Estimated by a model fitted to DFT

Q: What does ML-predicted r2SCAN+rVV10 give for the TiAlN2 (001) (P4/mmm) [rock salt (100)]/SrHg (111) (Pm-3m) interface?
A: The work of separation is 1.23 J/m².

Q: What does ML-predicted r2SCAN+rVV10 give for the NbAs (001) (I41md)/OsSi (110) (P213) interface (remark: this method failed a lab check: work of separation)?
A: The work of separation is 4.61 J/m².

Task: estimate the ML-predicted r2SCAN+rVV10 result for Mg(0001) on GeO2(110) (rutile structure) (remark: this method failed a lab check: a work of adhesion's change between two substrates).
Answer: work of separation 1.74 J/m²

Q: What does ML-predicted r2SCAN+rVV10 give for the Co (110) (Fm-3m)/Pt3Ge2 (100) (Pnma) interface?
A: The work of separation is 4.03 J/m².

Task: estimate the ML-predicted r2SCAN+rVV10 result for Fm-3m Ir(110) on P4/mmm TaRu(110).
Answer: work of separation 6.08 J/m²

Task: estimate the ML-predicted r2SCAN+rVV10 result for the LiPd (10-10) (P-6m2)/CoSn (10-10) (P6/mmm) interface.
Answer: work of separation 2.95 J/m²

Q: What does ML-predicted r2SCAN+rVV10 give for the LaNi2 (111) (Fd-3m)/ZrTe2 (0001) (P-3m1) interface?
A: The work of separation is 1.44 J/m².

Q: What does ML-predicted r2SCAN+rVV10 give for the Ta5Si3 (110) (I4/mcm)/Mg2V2O7 (001) (P-1) interface (remark: this method failed a lab check: work of separation)?
A: The work of separation is 2.12 J/m².

Task: estimate the ML-predicted r2SCAN+rVV10 result for the MnPt (101) (P4/mmm)/ThTe (110) (Pm-3m) interface.
Answer: work of separation 2.48 J/m²

Task: estimate the ML-predicted r2SCAN+rVV10 result for the DyH2 (111) (Fm-3m)/ZrB2 (10-11) (P6/mmm) interface.
Answer: work of separation 2.17 J/m²

Task: estimate the ML-predicted r2SCAN+rVV10 result for the Nd (0001) (P63/mmc)/LiO (10-12) (P63/mmc) interface (remark: this method failed a lab check: work of separation).
Answer: work of separation 5.96 J/m²

Q: What does ML-predicted r2SCAN+rVV10 give for the AgGaTe2 (110) (I-42d)/AgAlTe2 (110) (I-42d) interface?
A: The work of separation is 0.83 J/m².